Task: estimate the ML-r2SCAN+rVV10 with HSE06 band edges result for Ag(001)/LiTaO<sub>3</sub>(10−10).
Answer: electron Schottky barrier 1.36 eV

Q: What does ML-r²SCAN give for Y<sub>2</sub>O<sub>2</sub>Te (yttrium oxytelluride) (No. 15)?
A: The hole effective mass is 0.63 m0.

Task: estimate the ML-r2SCAN+rVV10 result for amorphous As54In6S28Se12 (remark: a learned potential made the glass).
Answer: modulus of elasticity 21.8 GPa

Task: estimate the ML-r2SCAN+rVV10 result for cubic Ho<sub>2</sub>O<sub>3</sub>(110) with a trigonal BiPO<sub>4</sub>(10-10) overlayer (remark: this method failed a lab check).
Answer: interfacial work of separation 1.24 J/m2

Task: estimate the ML-r2SCAN+rVV10 with HSE06 band edges result for W(110) on LaOBr(001) (matlockite structure).
Answer: electron Schottky barrier 1.36 eV

Q: What does ML-r2SCAN+rVV10 give for tetragonal Ba<sub>4</sub>Sb<sub>2</sub>O(001) with a monoclinic InNbO<sub>4</sub>(110) overlayer (remark: this method failed a lab check)?
A: The interfacial work of separation is 1.11 J/m2.

Q: What does ML-r²SCAN give for Mg<sub>2</sub>Fe<sub>3</sub>Cu<sub>3</sub> (No. 123)?
A: The shear modulus is 45.0 GPa.

Q: What does ML-HSE06 give for Gd<sub>6</sub>As<sub>2</sub>Se<sub>7</sub>S<sub>7</sub> (No. 25)?
A: The high-frequency dielectric constant is 7.35.

Q: What does ML-r²SCAN give for (Bi,Tl)O<sub>x</sub>-inserted amorphous SiO<sub>2</sub>/HfO<sub>2</sub> (inserted cations: 75% Bi, 25% Tl) (remark: a learned potential made the glass; this method failed a lab check; the HfO2 is largely crystalline)?
A: The threshold voltage shift ΔV<sub>th</sub> is -0.854 V.

Q: What does ML-r²SCAN give for SrCaNiSi<sub>3</sub> (No. 69)?
A: The formation enthalpy is -0.58 eV atom⁻¹.

Q: What does ML-r2SCAN+U give for CuIr<sub>2</sub>Br<sub>2</sub>O<sub>9</sub> (No. 1)?
A: The shear modulus is 30.0 GPa.

Task: estimate the ML-r2SCAN+rVV10 result for the h-BN monolayer/Mg(10-10) interface.
Answer: unrelaxed W<sub>sep</sub> 0.20 J/m2

Q: What does ML-r2SCAN+rVV10 give for hexagonal TaSi<sub>2</sub>(0001) with a cubic NiSi<sub>2</sub>(110) overlayer (remark: this method failed a lab check)?
A: The interfacial work of separation is 3.18 J/m2.

Q: What does ML-r²SCAN give for Mn in dilute solid solution in Rh (rhodium) (No. 225)?
A: The dissolution energy from the elemental solute is -0.84 eV.

Q: What does ML-r2SCAN+rVV10 with HSE06 band edges give for the PbI<sub>2</sub> monolayer/ZrN(100) interface (remark: this method failed a lab check)?
A: The electron Schottky barrier is 0.45 eV.

Task: estimate the ML-r2SCAN+rVV10 result for the (100) surface plane of PtIn₃ZrCa (F4̄3m, cubic).
Answer: electron work function 3.76 eV

Task: estimate the ML-HSE06 result for a Zn monovacancy in Zn<sub>3</sub>Te<sub>4</sub> (No. 15) (remark: further charges may be stable).
Answer: ε(0/-) − E<sub>v</sub> 0.29 eV

Q: What does ML-r²SCAN give for ScCu<sub>2</sub>Si<sub>3</sub> (No. 12)?
A: The plasma frequency is 3.62 eV.

Task: estimate the ML-r2SCAN+rVV10 result for SbOAt (No. 129).
Answer: electron band mass 0.217 m0

Q: What does ML-r²SCAN give for a-Na<sub>0.87</sub>La<sub>0.13</sub>O<sub>0.63</sub> (remark: a learned potential made the glass)?
A: The dielectric constant κ (static) is 10.9.

Task: estimate the ML-r2SCAN+rVV10 with HSE06 band edges result for orthorhombic Ti<sub>3</sub>B<sub>4</sub>(001) on cubic LuN(100) (remark: this method failed a lab check).
Answer: electron Schottky barrier -0.23 eV

Task: estimate the ML-r²SCAN result for HfTe<sub>4</sub> (No. 123).
Answer: ρ(300 K) 74 micro-ohm cm

Task: estimate the ML-r2SCAN+rVV10 result for CsAgSCl<sub>6</sub> (No. 149).
Answer: hole effective mass 21.8 m0

Q: What does ML-r2SCAN+U give for NbCrTeO<sub>6</sub> (No. 163)?
A: The estimated VBM–CBM gap is 1.79 eV.